Estimates, from a fitted model

ML-estimated Poissons ratio
Co₂P₃Sb, 0.20
Pd3C, 0.37
BrLiO₂, 0.28
In₀.₈₂Fe₀.₁₈Sb, 0.30
Al₀.₈Co₆.₃₂W₀.₃₅₂Br₀.₅₂₈, 0.30
NTa₄Ti₂V₃, 0.30
C₆MnN₆Na₃, 0.33
SbH6NO3 (C2/c), 0.30
LuO₁₂ (Fm3̄m), 0.28